{"formula": "tetragonal Cu1 Hf1 Si2 Zr1", "sg": "#119", "xc": "ML-r2SCAN", "plasma energy ħω_p [eV]": 3.80}